Surrogate-model predictions

Compound, Space group, System, Method, Remark, Result
SnO, P4/nmm, "In migration by the interstitial mechanism, tetragonal, charge +1", ML-estimated r²SCAN, -, migration barrier 0.81 eV
corundum (Al2O3), -, defect pair of a Nb atom occupying an Al lattice site and the vanadium interstitial, ML-predicted HSE06, shallow levels aren't counted, transition level above valence band (-1/-2) 7.53 eV
diamond cubic Si, -, As–Li defect pair (As_Si–Li_i), ML-predicted HSE06, -, binding energy (positive if they attract) (Fermi level at mid-gap) -0.47 eV
monoclinic HfO2, -, Ag–Cu defect pair (Ag_Hf–Cu_i), ML-HSE06, -, binding energy (positive if they attract) (Ag_Hf(-1) + Cu_i(+2) → Ag_Hf–Cu_i(+1)) 1.29 eV
Ga2O3, C2/m, "Ta migration by the vacancy mechanism, β-phase, on Ga's site, paired with a vacancy of Ga, charge -1", ML-estimated r²SCAN, -, migration barrier 2.71 eV
monoclinic ZrO2, -, Mg–Nb defect pair (Mg_Zr–Nb_Zr), estimated HSE06, -, binding energy (positive if they attract) (Mg_Zr(-2) + Nb_Zr(+1) → Mg_Zr–Nb_Zr(-1)) 0.55 eV
C-type Y2O3, -, Se–W defect pair (Se_O–W_Y), estimated HSE06, shallow levels aren't counted, transition level above valence band (-2/-3) 5.56 eV
wurtzite GaN, P63mc, Sc on Ga's site next to Sr on Ga's site, estimated HSE06, -, binding energy (positive if they attract) (Sc_Ga(0) + Sr_Ga(0) → Sc_Ga–Sr_Ga(0)) 0.06 eV
hafnium zirconium oxide (HfZrO4), Pc, "La–Sb defect pair (La_Zr–Sb_Zr), modeled as an ordered alloy", ML-estimated HSE06, -, binding energy (positive if they attract) (La_Zr(+1) + Sb_Zr(+1) → La_Zr–Sb_Zr(+2)) 0.07 eV
4H-SiC, P63mc, B on Si's site next to Zn on Si's site, ML-estimated HSE06, shallow levels aren't counted, transition level below conduction band (0/-1) 2.7 eV
zinc-blende SiGe, -, "Se–Mn defect pair (Se_Si–Mn_i), modeled as an ordered alloy", estimated HSE06, shallow levels aren't counted, transition level above valence band (+2/+1) 0.19 eV
tungstenite (WS2), P63/mmc, Ga–vacancy defect pair (Ga_S–V_W), estimated HSE06, -, binding energy (positive if they attract) (Ga_S(0) + v_W(0) → Ga_S–v_W(0)) 3 eV
BN, F-43m, Be on B's site next to Na on B's site, ML-predicted HSE06, -, binding energy (positive if they attract) (Be_B(-1) + Na_B(-2) → Be_B–Na_B(-3)) -1.72 eV
α-quartz SiO2, P3221, Br on O's site next to Br on O's site, ML-predicted HSE06, shallow levels aren't counted, transition level below conduction band (0/-2) 1.07 eV
beta-Si3N4, P63/m, Sc–Ta defect pair (Sc_Si–Ta_Si), surrogate HSE06, -, binding energy (positive if they attract) (Sc_Si(-1) + Ta_Si(+1) → Sc_Si–Ta_Si(0)) 0.73 eV
GeO2, P3121, "Y migration by the interstitial mechanism, α-quartz, charge +3", estimated HSE06, -, migration barrier 0.56 eV